compound, space group, system, theory, remark, result
Ga(010)/B-terminated aluminium diboride-type ScB₂(0001) stack, -, -, ML-r2SCAN+rVV10, this method failed a lab check, work of separation 3.15 J m-2
MgSiO₃ (magnesium metasilicate), Cc, "(110) surface, from the bulk band edges", ML-DFT-HSE06, -, valence band maximum below the vacuum level 9.04 eV
Mo2Ga2O9, P21/c, (10-2) surface, ML-DFT-r2SCAN, -, valence band maximum below the vacuum level 8.12 eV
amorphous SiO2/HfO2 with an oxide layer of 75% W and 25% Sc, -, -, ML-DFT-r2SCAN, a learned potential made the glass; this method failed a lab check; the HfO2 is largely crystalline, threshold-voltage change (ΔV_TH) -0.156 V
CuC2O2S2Li10Cl2, P-1, -, ML-DFT-HSE06, -, electronic dielectric constant 3.26
a-Al₂O₃–crystalline OsMg interface, -, -, ML-DFT-r2SCAN, a learned potential made the glass, work of separation with slabs frozen at the interface geometry 3.06 J m-2
amorphous Ge₆₂Se₃₈, -, -, ML-DFT-HSE06, a learned potential made the glass, estimated energy gap excluding band tails 1.58 eV
amorphous (TiO₂)₀.₄₃₈(ZrO₂)₀.₂₈₁(Ta₂O₅)₀.₁₂₄(HfO₂)₀.₁₅₇, -, -, ML-r2SCAN+rVV10, a learned potential made the glass, ΔE_form -3.38 eV per atom